Estimated by a model fitted to DFT

HfO2 (Pca21), complex of interstitial Li and the S-on-O substitution at nearest-neighbour separation / ML-estimated HSE06 / neutral-state association energy: 0.27 eV